BaWO4 (101) covered by Au (001) / ML-r2SCAN+rVV10 (remark: this method failed a lab check) / adhesion energy Wad (capped at twice the metal's surface energy): 0.49 J/m²
V-terminated V2AlC (0001) covered by Sn (100) / ML-r2SCAN+rVV10 (remark: this method failed a lab check) / adhesion energy Wad (capped at twice the metal's surface energy): 1.2 J/m²
CoAl(110) on HfSi(210) (FeB structure) / ML-r2SCAN+rVV10 (remark: this method failed a lab check) / adhesion energy Wad (capped at twice the metal's surface energy): 3.3 J/m²
B-terminated NbB2 (0001) covered by Mo (110) / ML-r2SCAN+rVV10 (remark: this method failed a lab check) / adhesion energy Wad (capped at twice the metal's surface energy): 6 J/m²
Rh(111) on Sn-ended Zr2SnC(0001) (211 MAX structure) / ML-r2SCAN+rVV10 (remark: this method failed a lab check) / adhesion energy Wad (capped at twice the metal's surface energy): 3.8 J/m²
Ta2O5 (110) covered by K (110) / ML-r2SCAN+rVV10 (remark: this method failed a lab check) / adhesion energy Wad (capped at twice the metal's surface energy): 0.28 J/m²
Zn(0001) on Pb-ended PbTiO3(100) (tetragonal perovskite structure) / ML-r2SCAN+rVV10 (remark: this method failed a lab check) / adhesion energy Wad (capped at twice the metal's surface energy): 0.6 J/m²
Cu(001) on Li2O(110) (antifluorite structure) / ML-r2SCAN+rVV10 (remark: this method failed a lab check) / adhesion energy Wad (capped at twice the metal's surface energy): 1.1 J/m²
baddeleyite-structured ZrO2 (−111) covered by Cu3Au (111) / ML-r2SCAN+rVV10 (remark: this method failed a lab check) / adhesion energy Wad (capped at twice the metal's surface energy): 0.9 J/m²
MgO (110) covered by Li (110) / ML-r2SCAN+rVV10 (remark: this method failed a lab check) / adhesion energy Wad (capped at twice the metal's surface energy): 1.2 J/m²
LiYF4 (101) covered by Tl (0001) / ML-r2SCAN+rVV10 (remark: this method failed a lab check) / adhesion energy Wad (capped at twice the metal's surface energy): 0.29 J/m²
NiGe (011) covered by Cu (111) / ML-r2SCAN+rVV10 (remark: this method failed a lab check) / adhesion energy Wad (capped at twice the metal's surface energy): 2.5 J/m²